Estimates for ideal, clean interfaces

| Formula | Method | Remark | Result |
|---|---|---|---|
| Ir3Si(001) on top of ferroelectric orthorhombic HfO2(100) | estimated r²SCAN+rVV10 | this method failed a lab check: work of separation | interface separation energy 1.91 J/m² |
| Ta3Al2C(110) on top of SrF2(110) | estimated r²SCAN+rVV10 | this method failed a lab check: work of separation | interface separation energy 0.99 J/m² |
| I4/mcm Ta2Ni(110) on F-43m InP(111)A | estimated r²SCAN+rVV10 | this method failed a lab check: work of separation | interface separation energy 3.27 J/m² |
| Co2Si(101) on top of MgPd(110) | estimated r²SCAN+rVV10 | - | interface separation energy 2.99 J/m² |
| RbLuO2(0001) on top of cubic CsPbBr3(110) | estimated r²SCAN+rVV10 | - | interface separation energy 0.24 J/m² |
| Ti5Al2C3(0001) on top of Pd7Se4(010) | estimated r²SCAN+rVV10 | - | interface separation energy 4.46 J/m² |
| HoMg(100) on top of Na2O(110) | estimated r²SCAN+rVV10 | this method failed a lab check: work of separation | interface separation energy 1.74 J/m² |
| trigonal GeO2(01-11) on top of SiO2(100) [I-42d] | estimated r²SCAN+rVV10 | - | interface separation energy 3.51 J/m² |
| RbSmO2(0001) on top of SnO2(100) | estimated r²SCAN+rVV10 | - | interface separation energy 0.6 J/m² |
| Cs(111) on top of WSe2(0001) | estimated r²SCAN+rVV10 | this method failed a lab check: work of separation | interface separation energy 0.46 J/m² |
| R-3m LiPb(10-11) on P2/c InTaO4(010) | estimated r²SCAN+rVV10 | this method failed a lab check: work of separation | interface separation energy 1.87 J/m² |
| Nb2B3(010) on top of Nb(110) | estimated r²SCAN+rVV10 | - | interface separation energy 4.13 J/m² |
| CaI2(0001) on top of Te2O5(100) | estimated r²SCAN+rVV10 | - | interface separation energy 0.27 J/m² |
| R-3m PtCoO2(0001) on Pm-3n Nb3Pt(110) | estimated r²SCAN+rVV10 | - | interface separation energy 6.61 J/m² |
| YP(100) on top of YPt3(110) | estimated r²SCAN+rVV10 | - | interface separation energy 3.16 J/m² |
| Ag(111) on top of CoSi(111) | estimated r²SCAN+rVV10 | - | interface separation energy 2.27 J/m² |
| TiIr3(110) on top of Cu2SiSe3(010) | estimated r²SCAN+rVV10 | this method failed a lab check: work of separation | interface separation energy 3.15 J/m² |
| P63/mmc Ru(0001) on P63/m LaBr3(11-20) | estimated r²SCAN+rVV10 | this method failed a lab check: work of separation | interface separation energy 0.63 J/m² |
| film of Fe(110) on Y2SiO5(001) (X2 oxyorthosilicate structure) | estimated r²SCAN+rVV10 | this method failed a lab check: a work of adhesion's change between two substrates | work of interfacial separation per unit area 1.11 J/m² |
| Ir3Ge7(110) on top of V(110) | estimated r²SCAN+rVV10 | - | interface separation energy 4.22 J/m² |
| TiGe2(111) on top of Ru2Si(001) | estimated r²SCAN+rVV10 | - | interface separation energy 3.66 J/m² |
| WB2(0001) on top of SrMg2Sb2(0001) | estimated r²SCAN+rVV10 | this method failed a lab check: work of separation | interface separation energy 2.16 J/m² |
| film of Pb(111) on MoN-ended MoN(11−20) (δ-MoN structure) | estimated r²SCAN+rVV10 | this method has passed no lab check, and failed one on pairs that react | work of interfacial separation per unit area 1.73 J/m² |
| HfTe3(001) on top of LaCuOSe(100) | estimated r²SCAN+rVV10 | this method failed a lab check: work of separation | interface separation energy 0.54 J/m² |
| YMg(111) on top of K3P(0001) | estimated r²SCAN+rVV10 | this method failed a lab check: work of separation | interface separation energy 1.24 J/m² |
| NiS(02-21) on top of Mo2C(010) | estimated r²SCAN+rVV10 | - | interface separation energy 3.08 J/m² |
| Nb3Se4(11-20) on top of Ta2Se(001) | estimated r²SCAN+rVV10 | - | interface separation energy 0.32 J/m² |
| film of Cu(001) on OsB2(210) (ruthenium diboride structure) | estimated r²SCAN+rVV10 | this method has passed no lab check, and failed one on pairs that react | work of interfacial separation per unit area 3.18 J/m² |
| Au(110) on top of tetragonal MoO2(100) | estimated r²SCAN+rVV10 | - | interface separation energy 0.74 J/m² |
| Te2O5(001) on top of Rb2S(111) | estimated r²SCAN+rVV10 | - | interface separation energy 0.69 J/m² |
| Im-3m Ta(100) on P-3m1 Mg3Sb2(01-11) | estimated r²SCAN+rVV10 | this method failed a lab check: work of separation | interface separation energy 2.14 J/m² |
| CuAl2(101) on top of InSbS3(001) | estimated r²SCAN+rVV10 | this method failed a lab check: work of separation | interface separation energy 0.84 J/m² |